Within ML-r2SCAN+rVV10, OsSe2 (Pbca, no. 61) is found to have a modulus of rigidity (G) of 112 GPa.
AgIr4In8 (F-43m, no. 216) was studied in ML-r2SCAN+rVV10, where its modulus of rigidity (G) equals 33.1 GPa.
Within ML-r2SCAN, MnTiAg (I4mm, no. 107) is found to have a modulus of rigidity (G) of 46.0 GPa.
Within ML-r2SCAN+U, CuIn2O4 (P1, no. 1) is found to have a modulus of rigidity (G) of 59 GPa.
Within ML-r2SCAN, Ti4ZnSnC2 (R32, no. 155) is found to have a modulus of rigidity (G) of 91 GPa.
Within ML-r2SCAN, Mn9Be15Ni3Sb5 (Cm, no. 8) is found to have a modulus of rigidity (G) of 57 GPa.
Al2Cr2Ni2RuN (F-43m, no. 216) was studied in ML-r2SCAN, where its modulus of rigidity (G) equals 104 GPa.
Within ML-r2SCAN, W5P8 (P63/mmc, no. 194) is found to have a modulus of rigidity (G) of 124 GPa.